formula & space group & theory & estimated derivative of the band gap with respect to ln V [eV] \\
\hline
ordered CaGa₁.₇₅Al₀.₂₅O₄ & #4 & ML-r2SCAN & -3.07 \\
AgHg₂GaS₄ & #121 & ML-r2SCAN+rVV10 & -2.19 \\